Estimates, from a fitted model

# ML-estimated formation enthalpy [eV/atom]
Zn0.48Mn5.52N5.4 = -0.41
InTe2 (Pa-3) = -0.31
O8 S2 Ti1 = -1.90
K4VClO8 = -1.72
Cu3Ru2O7 = -0.97
Bi1 F1 O4 S1 = -1.66
SmMo6 = 0.05
KTeAs = -0.61
Cs2Se = -1.32
In1 Nb1 = -0.10
O4 P1 Ta1 = -2.78
Ga6 O15 Si1 Sr4 = -2.76
P3 Pd5 = -0.53
Na4 O3 Sr1 = -1.85
YbSn2 = -0.61
Cl6 La1 Na1 Rb2 = -2.44
B2 Pd7 = -0.25
Sn5 Y3 = -0.73
Al3 F14 Rb5 = -3.58
PrGa3 (Pm-3m) = -0.61
Rh1 Zr3 = -0.52
Co2S3 = -0.53
Mn2 O1 Zn1 = -0.95
Br1 Cd1 H1 O1 = -1.17
Pt3B = -0.19
ordered Sr0.6Ca0.4F2 = -4.23
Rb2TeO4 (rubidium tellurate) = -1.64
Co2 Rh1 = -0.01
MnSnAs2 = -0.19
Ba3YAg6Ge8 = -0.42
Br8 Ca3 Mg1 = -2.22
Ga1 N3 Sm2 = -1.34